ML estimates for known or invented materials

The (0001) surface of HfZr3N2 (space group P-3m1) was studied in an ML model of the study of adsorption in HSE06+D4 (starting from r2SCAN's structures), where its HSE06+D4 adsorption energy of hydrogen equals -1.69 eV.
Au3Ag on amorphous Al2O3 was studied in ML-r²SCAN (remark: a learned potential made the glass; this method failed a lab check), where its WF_eff equals 4.66 eV.
Within an ML model of a dielectric-dependent hybrid+SOC, a β-(InₓGa₁₋ₓ)₂O₃ (x = 0.125)/β-AlInₓGa₁₋ₓO₃ (x = 0.25) heterostructure, coherently strained to (−201)-oriented β-Al₀.₂₅In₀.₅Ga₁.₂₅O₃ (remark: this method failed a lab check) is found to have a CBO (second layer relative to the first layer) of 0.59 eV.
Ac₂(CN₂)₃ (space group R-3c) was studied in ML-r²SCAN, where its mean κ_lat at 300 K with no phonon–isotope scattering (r2SCAN phonon BTE) equals 1.82 W/mK.
In₅Cu₅Ag₂Pd₃ (space group Pmc2₁) was studied in ML-r²SCAN, where its bulk elastic modulus equals 116 GPa.
VPd2 on 4H-SiC(000-1) was studied in ML-r2SCAN with HSE06 band edges (remark: this method failed a lab check), where its electron Schottky barrier equals 1.17 eV.
an YScO₃/SrSnO₃ heterostructure, coherently strained to (001)-oriented Ba₀.₅Ca₀.₅SnO₃ was studied in an ML model of a dielectric-dependent hybrid+SOC (remark: this method failed a lab check), where its VBO (first layer relative to the second layer) equals 0.79 eV.
A neutral gallium monovacancy in BaGaNbO₅ (space group C2/c) (Ga-rich) was studied in ML-r²SCAN, where its E_f equals 8.29 eV.
HfIr₃ on top of Si(100), with interfacial B was studied in ML-r²SCAN, where its interfacial energy γ equals 0.06 J m⁻².
Within ML-GGA-PBEsol, BaMg₄Si₃(112) surface (space group P4/mmm) is found to have a surface energy of 0.87 J m⁻².
Cu₂MgMnO₄ (space group P2/m) was studied in ML-r2SCAN+U, where its average electron effective mass equals 1.40 m₀.
Within ML-r2SCAN+rVV10 with HSE06 band edges, the Ag(100)/SrSe(100) interface, lattice match 2 (remark: this method failed a lab check) is found to have an electron Schottky barrier of 0.93 eV.
HfIrPdGe₂ (space group I-4m2) was studied in ML-r²SCAN, where its formation energy per atom equals -0.52 eV atom⁻¹.
Within ML-HSE06, BaZr₃N₄ (space group R-3m) is found to have an estimated bandgap of 0.00 eV.
Ru₃WO₈ (space group P6₃mc) was studied in ML-r2SCAN+U, where its estimated bandgap equals 0.14 eV.
Within ML-DD-RSH-CAM with spin-orbit coupling, K₂Ba(VO)₂(P₂O₇)₂ (space group P1) is found to have an estimated bandgap of 5.50 eV.
Fe₂SN₇ (space group R3m) was studied in ML-r²SCAN, where its αV/3 at 300 K equals 14.4 ppm/°C.
Within ML-r²SCAN, BeGeB2N4 (space group I-42m) is found to have an ε∞ (r2SCAN) of 4.91.
Within ML-r²SCAN, NiCuGa₄ (space group I4/mcm) is found to have a formation energy per atom of -0.16 eV atom⁻¹.
Within ML-r2SCAN+rVV10 with HSE06 band edges, SiGe(110)/TiO₂(110) [P4₂/mnm], lattice match 3 is found to have a VBO (film relative to the substrate) of 2.77 eV.
Within ML-r2SCAN+rVV10, Fr₂LiLaI₆(100) surface (space group Fm-3m) is found to have a surface energy of 0.21 J m⁻².
Within an ML model of a dielectric-dependent hybrid+SOC, BaHf0.75Ti0.25O3/K0.5Ag0.5TaO3 on YInO3(001) (remark: this method failed a lab check) is found to have a VBO (first layer relative to the second layer) of -0.38 eV.
Be on Gd's site in GdH2Cl (space group R-3m) was studied in an ML model of the study of a defect (r2SCAN+rVV10, against HSE06's band edges, with one trapped carrier's self-interaction removed) (remark: further charges may be stable), where its E_form (mid-gap Fermi level, growth conditions favoring the defect) equals 2.37 eV.
Within ML-r2SCAN+rVV10, a-SiLiCaOx (Si:Li:Ca = 74:21:5) (remark: a learned potential made the glass) is found to have a modulus of elasticity of 65 GPa.
Within ML-HSE06, Rb₃CaZr₂Cd₂Co₄Br₂₄ (space group C2/c) is found to have an estimated bandgap of 2.57 eV.
Within ML-r²SCAN, the (101) surface of SrLa2O2 (space group I4/mmm) is found to have a vacuum work function of 2.57 eV.
Within ML-r2SCAN with HSE06 band edges, a chlorine dopant on an oxygen site in double perovskite La₂MgPtO₆ (remark: further charges may be stable) is found to have a (+/0) charge transition level above the VBM of 2.27 eV.
Within ML-r²SCAN, KLiO(10-12) surface (space group P6₃/mmc) is found to have a surface energy of 0.46 J m⁻².
The (107) surface of BaZnIn2 (space group I4/mmm) was studied in ML-r²SCAN, where its surface energy equals 0.54 J m⁻².
a-Ge–Se–S (21 at.% Ge, 42 at.% Se and 37 at.% S) was studied in an ML model of a learned potential, where its mass per unit volume equals 3.18 g/cm³.
Within ML-r²SCAN, Ti₂NiN (space group P6₃/mmc) is found to have an αV/3 at 300 K of 8.5 ppm/°C.
SiGe covered by a-Ta₀.₇In₀.₃O₂.₂ was studied in ML-r2SCAN with hybrid band edges (remark: a learned potential made the glass; this method failed a lab check), where its conduction band offset (barrier for electrons) equals 0.95 eV.